# Predictions of a model fitted to DFT for known or invented materials (not calculations)

ML-r2SCAN+rVV10 run on ITZO glass (In:Zn:Sn = 80:15:5) (remark: a learned potential made the glass) finished: formation energy = -1.75 eV/atom
ML-DFT (r2SCAN) run on amorphous Cu67Zr15Ni18 (remark: a learned potential made the glass) finished: formation energy = -0.06 eV/atom
ML-DFT (r2SCAN) run on amorphous Ni66Zr32W2 (remark: a learned potential made the glass) finished: formation energy = -0.30 eV/atom
ML-r2SCAN+rVV10 run on tin aluminum indium oxide glass (Al/(Sn+Al+In) = 0.3, In/(Sn+Al+In) = 0.13) (remark: a learned potential made the glass) finished: formation energy = -2.14 eV/atom
ML-r2SCAN+rVV10 run on AlScON glass (26.5 at.% Al, 16.2 at.% Sc, 43.5 at.% O and 13.7 at.% N) (remark: a learned potential made the glass) finished: formation energy = -2.94 eV/atom
ML-r2SCAN+rVV10 run on aluminum silicon strontium oxide glass (Si/(Al+Si+Sr) = 0.23, Sr/(Al+Si+Sr) = 0.03) (remark: a learned potential made the glass) finished: formation energy = -3.16 eV/atom
ML-r2SCAN+rVV10 run on Sc-In-O glass (cation ratio Sc:In = 63:37) (remark: a learned potential made the glass) finished: formation energy = -3.04 eV/atom
ML-r2SCAN+rVV10 run on amorphous Nb38S31Te31 (remark: a learned potential made the glass) finished: formation energy = -0.57 eV/atom